Estimated by a model fitted to DFT

Si2N2O [Cmc21], Al on Si's site next to Y on Si's site
functional: ML-predicted HSE06
pair binding energy ((Al$_\text{Si}$-Y$_\text{Si}$)$^{×}$ from Al$_\text{Si}^{×}$ + Y$_\text{Si}^{×}$, energy released on pairing): 0.74 eV

C-type Y$_{2}$O$_{3}$, F at the O position neighboring Li at the Y position
functional: surrogate HSE06
pair binding energy ((F$_\text{O}$-Li$_\text{Y}$)′ from F$_\text{O}^{•}$ + Li$_\text{Y}$′′, energy released on pairing): 1.11 eV

polar orthorhombic HfO$_{2}$ [Pca2$_{1}$], F at the O position neighboring Lu at the Hf position
functional: ML-predicted HSE06
pair binding energy (n-type limit, E$_{F}$ = E$_{c}$, energy released on pairing): 0.22 eV

baddeleyite (ZrO$_{2}$), Al at the Zr position neighboring N at an interstitial site
functional: ML-estimated HSE06
pair binding energy (neutral defects, energy released on pairing): 2.89 eV

hexagonal GaN, Si at the Ga position neighboring Li at an interstitial site
functional: ML-estimated HSE06
pair binding energy ((Si$_\text{Ga}$-Li$_\text{i}$)$^{••}$ from Si$_\text{Ga}^{•}$ + Li$_\text{i}^{•}$, energy released on pairing): -0.5 eV

InGaZnO4 [P2/m], Fe on Zn's site next to interstitial Ga, an ordered alloy
functional: ML-predicted HSE06
pair binding energy ((Fe$_\text{Zn}$-Ga$_\text{i}$)$^{••••}$ from Fe$_\text{Zn}^{•}$ + Ga$_\text{i}^{•••}$, energy released on pairing): -0.99 eV

α-quartz SiO2 [P3221], Be on Si's site next to Mg on Si's site
functional: surrogate HSE06
pair binding energy (neutral defects, energy released on pairing): 3 eV

β-Si3N4 [P63/m], Ti on Si's site next to interstitial Si
functional: estimated HSE06
pair binding energy (neutral defects, energy released on pairing): 1.81 eV

diamond cubic Si [Fd-3m], Bi on Si's site next to interstitial Co
functional: ML-predicted HSE06
pair binding energy ((Bi$_\text{Si}$-Co$_\text{i}$)$^{×}$ from Bi$_\text{Si}^{×}$ + Co$_\text{i}^{×}$, energy released on pairing): 0.24 eV

zinc-blende GaP [F$\bar{4}$3m], Nb at the Ga position neighboring Be at an interstitial site
functional: ML-estimated HSE06
pair binding energy (neutral defects, energy released on pairing): 0.61 eV

wurtzite AlN, Hf at the Al position neighboring Mn at the Al position
functional: ML-estimated HSE06
pair binding energy (E$_{F}$ = E$_{v}$ + E$_{g}$/2, energy released on pairing): 0.75 eV

MgO [Fm$\bar{3}$m], C at the O position neighboring Cu at the Mg position
functional: surrogate HSE06
pair binding energy ((C$_\text{O}$-Cu$_\text{Mg}$)$^{•••••}$ from C$_\text{O}^{••••}$ + Cu$_\text{Mg}^{•}$, energy released on pairing): 1.65 eV